* Sr5Sn3Ge5C2O25 (P1): ML-r2SCAN electronic dipole polarizability 46.1 Å³ per formula unit
* hexagonal YCsPo2 (P6_3/mmc): ML-r²SCAN+rVV10 conduction-band effective mass parallel to the ab plane 0.44 m₀